Machine-learning estimates, not calculations

ML-predicted HSE06 hybrid DFT run on monoclinic hafnia (HfO2) in P2_1/c, diffusion of the C(O)-V(O) complex, monoclinic, q = +2 finished: migration barrier = 2.45 eV
estimated HSE06 hybrid DFT run on baddeleyite (zirconium dioxide), P(O)–Ta(Zr) finished: binding energy (positive if they attract) (P_O(-1) + Ta_Zr(0) → P_O–Ta_Zr(-1)) = 0.38 eV
estimated HSE06 hybrid DFT run on zircon (ZrSiO4), Cd(Si)–V(Zr) (remark: shallow levels aren't counted) finished: transition level above valence band (-4/-6) = 2.98 eV
ML-estimated HSE06 hybrid DFT run on orthorhombic disilicon dinitride oxide (Si2N2O) in Cmc2_1, Al(Si)–Ga(Si) finished: binding energy (positive if they attract) (Al_Si(+1) + Ga_Si(0) → Al_Si–Ga_Si(+1)) = 0.49 eV